# Approximate values from a learned model (not calculations)

Sr2AlAu4Zn3 (No. 115) / ML-r²SCAN / α_s (opaque sample) 26 %
ScMnVNiSbPd7 (No. 115) / ML-r²SCAN / electron spin polarisation at ε_F -13 %